At the ML-r²SCAN level, NiInCr4S8 (F-43m) (at 300 K) shows a median lifetime of heat-carrying phonons of 32.4 ps.